Ta2Ge9Zn [P4/mmm] was studied in ML-r²SCAN, where its reflectivity at 633 nm equals 62.5 %.

Within ML-r²SCAN, Cu2AgGaS4 [I-42m] is found to have a bandgap calculated with spin–orbit coupling (SOC) of 0.00 eV.

CsErS2 [P63/mmc] was studied in ML-r²SCAN+rVV10 and r²SCAN, where its IR intensity of the most intense mode equals 1112 km/mol.

Within ML-r²SCAN, tetragonal Sc4RuNi3 [P4/mmm, tetragonal] is found to have a D(EF) of 0.560 per eV per atom.

Within ML-r²SCAN+rVV10, monoclinic SrPbSe2 [P21/c, monoclinic] (for T = 300 K) is found to have a median heat-carrier lifetime of 10.5 ps.

Within ML-r²SCAN, La4NiIr3 [Pmm2] is found to have a width of the hyperbolic frequency range of 0.000 eV.

hexagonal LaCo4B [P6/mmm, hexagonal] was studied in ML-r²SCAN, where its Im ε_inter at ħω = 0.75 eV equals 52.

Within ML-r²SCAN, orthorhombic Pd2AlGe [Pmmn, orthorhombic] is found to have a transverse wave speed cT of 2.18 km s⁻¹.

tetragonal TiWGa2 [I41md, tetragonal] was studied in ML-r²SCAN, where its Young's modulus (Y) equals 223 GPa.

Within ML-r²SCAN, tetragonal TiNiIrGa [I-4m2, tetragonal] is found to have a high-frequency edge of the phonon DOS of 313 cm^-1.

tetragonal ZrPd6In [P4/mmm, tetragonal] was studied in ML-r²SCAN, where its single-crystal elastic constant C13 equals 142 GPa.

tetragonal Y2NiPd3Ga4 [P-4m2, tetragonal] was studied in ML-r²SCAN, where its SOC-corrected formation energy equals -0.77 eV atom⁻¹.